Ca4ZrRh (C2/m) / ML-r2SCAN meta-GGA / DOS at the Fermi level: 0.73 per eV per atom
Rh2CuAl2Sc4Y6 (C2) / ML-r2SCAN meta-GGA / DOS at the Fermi level: 0.85 per eV per atom
ZnCa3O4 (P3121) / ML-r²SCAN + spin-orbit coupling / r2SCAN+SOC band gap: 3.31 eV
CoGdSr2C6 (C2) / ML-r²SCAN+U shifted to the HSE06 gap / refractive index at a wavelength of 589 nm: 3.31